Estimates, from a fitted model

Each compound, then its ML-estimated thermal conductivity λ [W/(m K)]
LuFeMo2W2O11 | 3.94
Ag9BiS6 | 0.208
SrGeGa2O6 | 2.99
Ba2MnS7Pt2 | 1.39
Mn3Ge2Te6 | 1.60
Ni2GeS4 | 3.22
KDy(WO4)2 | 2.89
Ru0.93Nb0.07 | 51
Ga2Ni3PdO8 | 5.9
RbCrS2 | 2.29
Zn2Sn | 51
ScV6O8 | 6.0
Ca2Fe0.7In1.3O5 | 3.79
Nd3Sc5O12 | 3.85
Ca0.94Mg0.06CO3 | 2.39
RbNi2I5 | 0.83